{"formula": "Mg3Sb4S9", "sg": "P63/mmc", "xc": "ML-r2SCAN+rVV10", "formation energy [eV atom⁻¹]": -0.76}
{"formula": "cesium tribromocuprate(II)", "sg": "P2₁/c, #14", "xc": "ML-r2SCAN+rVV10", "modulus of elasticity in shear [GPa]": 7.1}
{"formula": "KAuSe₄", "sg": "P2₁/m, #11", "xc": "ML-DFT-r2SCAN", "high-frequency dielectric constant ε_∞": 8.2}
{"formula": "a-SiO₂/a-HfO₂ heterostructure with a ternary oxide interlayer of 50 cation% Na and 50 cation% Gd", "xc": "ML-DFT-r2SCAN", "remark": "a learned potential made the glass; this method failed a lab check; the HfO2 is largely crystalline", "ΔVt [V]": -1.102}
{"formula": "monolayer GaS on Pt(110)", "xc": "ML-r2SCAN+rVV10 with HSE06 band edges", "remark": "this method failed a lab check", "barrier height Φ_Bn [eV]": 1.03}
{"formula": "BaMgMnAu6", "sg": "C2/m", "case": "(100) surface", "xc": "ML-DFT-r2SCAN", "surface energy γ [J/m²]": 0.80}
{"formula": "Fe in the Al matrix (T = 500 K)", "xc": "ML-DFT-r2SCAN", "free energy of grain boundary segregation [eV]": -0.36}
{"formula": "NdPuMg2Zn8Sb2O10", "sg": "P21", "xc": "ML-DFT-r2SCAN", "hole mass [mₑ]": 3.11}
{"formula": "a-SiO₂/a-HfO₂ heterostructure with a ternary oxide interlayer of 75 cation% C and 25 cation% Be", "xc": "ML-DFT-r2SCAN", "remark": "a learned potential made the glass; this method failed a lab check; the HfO2 is largely crystalline", "ΔVt [V]": -0.365}
{"formula": "Ag (001)–Ca-terminated CaTiO₃ (010) interface", "xc": "ML-r2SCAN+rVV10", "remark": "this method failed a lab check", "separation work [J/m²]": 0.74}
{"formula": "SrCuBS4", "sg": "P42/mnm", "case": "Si on Sr's site", "xc": "ML-DFT-HSE06", "remark": "further charges may be stable", "charge-state transition level (0/-1) referenced to the VBM [eV]": 1.62}
{"formula": "amorphous Si94Zr6 oxynitride with 20% N", "xc": "ML-r2SCAN with HSE06's shift", "remark": "a learned potential made the glass; this method failed a lab check", "predicted Tauc gap energy E_T [eV]": 4.79}
{"formula": "NaDySe2", "sg": "R-3m", "case": "interstitial Na", "xc": "ML-DFT-HSE06", "remark": "further charges may be stable; 4f levels left out", "charge-state transition level (+1/0) referenced to the VBM [eV]": 2.62}
{"formula": "Li₇Zn₁₁N₁₀", "sg": "I4, #79", "case": "(120) surface", "xc": "an ML model of the study of adsorption in HSE06+D4 (starting from r2SCAN's structures)", "energy change on hydrogen adsorption using the HSE06 hybrid functional with Grimme's D4 dispersion [eV]": -1.73}
{"formula": "ML antimonene on a Mo (100) electrode", "xc": "ML-r2SCAN+rVV10 with HSE06 band edges", "remark": "this method failed a lab check", "barrier height Φ_Bn [eV]": 1.09}
{"formula": "HfO₂ with a largely disordered Ag₃Ta metal gate, with 7 O/nm² at the interface", "xc": "ML-DFT-r2SCAN", "remark": "a learned potential made the glass; this method failed a lab check", "Φ_m,eff [eV]": 4.77}